Estimated by a model fitted to DFT

| compound | functional | remark | ideal work of separation [J/m²] |
|---|---|---|---|
| MgAu(100) on a boron phosphide (110) substrate | surrogate r²SCAN+rVV10 | this method failed a lab check: work of separation | 1.8 |
| LiZn(111) on a potassium hexafluorosilicate (111) substrate | surrogate r²SCAN+rVV10 | this method failed a lab check: work of separation | 0.4 |
| strontium titanate (110) on a lanthanum oxysulfide (011̄1) substrate | surrogate r²SCAN+rVV10 | - | 0.8 |
| indium(101) on a Ta₅Ge₃(101) substrate | surrogate r²SCAN+rVV10 | - | 2.4 |